These calculated values have been blurred a little, so none is exact.

Approximate r2SCAN puts the segregation energy (from the interior of InP) for interfacial Ge occupying Ga or In lattice sites in the In₀.₅Ga₀.₅As/InP(001) heterostructure (0.72 x 10^14 cm^-2) at -0.2 eV.
The predicted free energy of segregation to grain boundaries for the Mo host with Ni solute at T = 550 K, using approximate r2SCAN, is -1.3 eV.
We report the approximate HSE06 shift of the band offsets (Si0.5Ge0.5 less Ge) for the Si₀.₅Ge₀.₅/Ge(001) heterojunction with O incorporated interstitially at the interface (1.55 x 10^14 cm^-2) (remark: the alloy is an ordered stand-in) as about 0.06 eV.
Approximate r²SCAN+rVV10 with HSE06 band edges puts the electron barrier for P6/mmm SrPd5(0001) on Fdd2 PdF4(100) (remark: this method failed a lab check: a barrier's change between two metals on one substrate) at 2.01 eV.
Within approximate HSE06, the migration barrier (in all three dimensions) for migration of the Se_P–Vac_P pair in zinc-blende gallium(III) phosphide (doubly negative) comes to about 3.18 eV.
Applied to migration of the Ge_Mo–Vac_Mo pair in bcc molybdenum, approximate r2SCAN gives the vacancy formation energy as 2.90 eV.
Approximate HSE06 puts the migration barrier (in all three dimensions) for H migration by the interstitial mechanism in Y2O3 (Ia-3, bixbyite, charge -1) (remark: The lowest form's or the saddle's largest moves, in the smaller cell and then in HSE06, add up to over 0.8 Å, so HSE06's value is less sure) at about 1.22 eV.
